# Output of a DFT surrogate for materials that may not exist

ML-r2SCAN meta-GGA run on Ni2AgPt5 in Pbam finished: ω_p = 4.83 eV
ML-r2SCAN meta-GGA run on Ca2IrZn7 in P-4m2 finished: ω_p = 5.10 eV
ML-r2SCAN meta-GGA run on Al2InSn2 in Pmma finished: ω_p = 7.67 eV
ML-r2SCAN meta-GGA run on V2Cr3Te2Pd9W8 in Amm2 finished: ω_p = 2.39 eV
ML-r2SCAN meta-GGA run on MgPd4Ga2Al in R-3m finished: ω_p = 7.29 eV
ML-r²SCAN+rVV10 run on La2YBi2 in P42/mcm finished: ω_p = 2.21 eV
ML-r2SCAN meta-GGA run on LaCu4Ag in F-43m finished: ω_p = 3.20 eV
ML-r2SCAN meta-GGA run on Mg4Rh5Ga in P4/mmm finished: ω_p = 6.23 eV
ML-r2SCAN meta-GGA run on Ba10Al10SiPb in P-4m2 finished: ω_p = 1.54 eV
ML-r2SCAN meta-GGA run on ScZrNi in Pnma finished: ω_p = 2.43 eV
ML-r2SCAN meta-GGA run on MoNi6Rh2 in C2/m finished: ω_p = 3.47 eV
ML-r2SCAN meta-GGA run on AuSbAs2 in C2/m finished: ω_p = 7.11 eV
ML-r²SCAN+rVV10 run on BaNi2Bi2 in P21/m finished: ω_p = 3.48 eV
ML-r2SCAN meta-GGA run on TiSe in Pnma finished: ω_p = 1.66 eV
ML-r2SCAN meta-GGA run on TiCu15Ni2Ir3 in P1 finished: ω_p = 3.12 eV
ML-r2SCAN meta-GGA run on BaRh2Ga9 in P6/mmm finished: ω_p = 3.31 eV
ML-r2SCAN meta-GGA run on Ca2Zr3Zn20Cd5 in Pmmm finished: ω_p = 3.52 eV
ML-r2SCAN meta-GGA run on Li3Y4Fe3Ni2 in R-3m finished: ω_p = 2.16 eV
ML-r2SCAN meta-GGA run on La4RhH12 in Im-3m finished: ω_p = 3.10 eV
ML-r2SCAN meta-GGA run on Sc4Ni2AlGe4 in C2/m finished: ω_p = 2.38 eV
ML-r2SCAN meta-GGA run on Hf6Ni3Ag3Pd4Pt3 in Amm2 finished: ω_p = 3.19 eV
ML-r2SCAN meta-GGA run on Hf5CuZn4 in P4/mmm finished: ω_p = 2.78 eV
ML-r2SCAN meta-GGA run on RhPtSb in F-43m finished: ω_p = 5.37 eV
ML-r2SCAN meta-GGA run on Nb6RuAl in Pm-3 finished: ω_p = 3.49 eV
ML-r2SCAN meta-GGA run on PrRhZn in Pnma finished: ω_p = 3.55 eV
ML-r2SCAN meta-GGA run on Ti3Al7Si2Tc in Pmn21 finished: ω_p = 2.60 eV
ML-r2SCAN meta-GGA run on Pt3Sc4Au4 in I-43m finished: ω_p = 2.94 eV
ML-r2SCAN meta-GGA run on Au4Mg3Ge in I4/mmm finished: ω_p = 6.61 eV
ML-r2SCAN meta-GGA run on Zn5InCu6 in Immm finished: ω_p = 8.54 eV
ML-r²SCAN+D4, from the Fermi surface run on Y3Ru2Rh in P4/mmm finished: average unscreened plasma frequency = 5.74 eV
ML-r2SCAN meta-GGA run on CaGe2Pd3Au11 in P-1 finished: ω_p = 4.28 eV
ML-r2SCAN meta-GGA run on Mg2Ga7Sn in P-4m2 finished: ω_p = 6.19 eV